CaSi2Se5 (Pbam, #55) / ML-DFT-r2SCAN / shear elastic modulus: 17.6 GPa
Ni6CdZnB4 (P6_422, #181) / ML-DFT-r2SCAN / Drude plasma frequency: 2.28 eV